Neural-network predictions for real and hypothetical materials (not first-principles results):

| Crystal | Symmetry | Method | Estimated VBM–CBM gap [eV] |
|---|---|---|---|
| monoclinic Na2HgGe3S8 | P2_1/c | ML-DFT (r2SCAN) | 2.4 |